formula; method; remark; static dielectric constant
amorphous 49.2Al2O3-23.8GeO2-9.5Ga2O3-17.5ZnO (mol%); ML-DFT-r2SCAN; a learned potential made the glass; 9
amorphous Ta71Mg29 oxide; ML-DFT-r2SCAN; a learned potential made the glass; 17
amorphous Hf0.77Lu0.23O1.466N0.279; ML-DFT-r2SCAN; a learned potential made the glass; 20
amorphous Si78Al12B10 oxide; ML-DFT-r2SCAN; a learned potential made the glass; 4.0
amorphous 91TiO2-9BaO (mol%); ML-DFT-r2SCAN; a learned potential made the glass; 29
amorphous Ge18Se41Te41; ML-DFT-r2SCAN; a learned potential made the glass; 16
amorphous Nb43Pb36Hf21 oxide; ML-DFT-r2SCAN; a learned potential made the glass; 22
amorphous Ta66Bi34 oxide; ML-DFT-r2SCAN; a learned potential made the glass; 23